Predictions of a model fitted to DFT:

Calculations on MgZrO3 in I4/mcm with ML-HSE yield an ε_inf of 3.79.